| Formula | Symmetry | Functional | Result |
|---|---|---|---|
| TbCrO4F | P21/c, #14 | ML-r2SCAN | Debye temperature θ_D from the average phonon frequency 729 K |
| UB2C | R-3m, #166 | ML-r2SCAN | Young's modulus 345 GPa |